Properties predicted by machine learning for materials that may not exist (not calculations).

Calculations on Fe₃GaB (C2/m) with ML-r²SCAN yield a ρ(300 K) of 45.0 μΩ·cm.
With ML-GGA-PBEsol, we obtain for Rh₅Ge (Cmmm) a ρ(300 K) of 31.8 μΩ·cm.
With ML-r²SCAN, we obtain for Mg₅Zr₂Al₃Si₄Ni (Cmcm) a ρ(300 K) of 31.4 μΩ·cm.
With ML-r²SCAN, we obtain for Ti₃As₃Pb₂C₂O₂ (Fm3̄) a ρ(300 K) of 61 μΩ·cm.
Calculations on Sc₂GaCo₃Ge₄B₄ (P4̄3m) with ML-r²SCAN yield a ρ(300 K) of 44.0 μΩ·cm.
With ML-r²SCAN, we obtain for Tm₄C₃Br (P6₃/mmc) a ρ(300 K) of 78 μΩ·cm.
With ML-r²SCAN, we obtain for Cu6AgGa6 (Immm) a ρ(300 K) of 11.8 μΩ·cm.
Calculations on CaLaB₁₂ (P4/mmm) with ML-r²SCAN yield a ρ(300 K) of 11.0 μΩ·cm.
With ML-r²SCAN, we obtain for AgBi₂SbTe₄ (P2/m) a ρ(300 K) of 58 μΩ·cm.
Calculations on CoPt2 (Immm) with ML-GGA-PBEsol yield a ρ(300 K) of 5.2 μΩ·cm.
Calculations on scandium monosilicide (ScSi) (I4₁/amd) with ML-r²SCAN yield a ρ(300 K) of 37.2 μΩ·cm.
Calculations on Zr₅O₂ (C2/c) with ML-GGA-PBEsol yield a ρ(300 K) of 96 μΩ·cm.
Calculations on Zr4C3Te (Pm-3m) with ML-r²SCAN yield a ρ(300 K) of 33.6 μΩ·cm.
Calculations on Ti₃N₂ (R3̄m) with ML-r²SCAN yield a ρ(300 K) of 37.1 μΩ·cm.
With ML-r²SCAN, we obtain for Zr₈Tl₇C₆S (Fm3̄) a ρ(300 K) of 44.0 μΩ·cm.
With ML-PBEsol + SOC, we obtain for Ir₅PbSi (P4/mmm) a ρ(300 K) of 43.8 μΩ·cm.
With ML-GGA-PBEsol, we obtain for BaAg₂ (Imma) a ρ(300 K) of 20.5 μΩ·cm.
With ML-r²SCAN, we obtain for NpAl₂Fe₅Ge₆ (P312) a ρ(300 K) of 104 μΩ·cm.
With ML-GGA-PBEsol, we obtain for VW7 (P4/mmm) a ρ(300 K) of 5.0 μΩ·cm.
With ML-r²SCAN, we obtain for ZrNi5Te6P (Immm) a ρ(300 K) of 81 μΩ·cm.
Calculations on Fe₈Co₇Ni₇Ir₂ (P1̄) with ML-GGA-PBEsol yield a ρ(300 K) of 9.6 μΩ·cm.
Calculations on MgAg₂Zn₂Ga₂ (C2/m) with ML-r²SCAN yield a ρ(300 K) of 11.3 μΩ·cm.
With ML-r²SCAN, we obtain for HfCoSiW (R3m) a ρ(300 K) of 71 μΩ·cm.
With ML-r²SCAN, we obtain for Sr₂CaZn₁₈Ga₉Ge₁₂ (P4mm) a ρ(300 K) of 38.0 μΩ·cm.